crystal  space group  system  functional  median vg (heat carriers) [km s⁻¹]
Na4V3Cu2O11  P-1  at 300 K  ML-r2SCAN+U  2.58
Na2Bi2PaSe6  C2/m  at 300 K  ML-r2SCAN+rVV10  1.51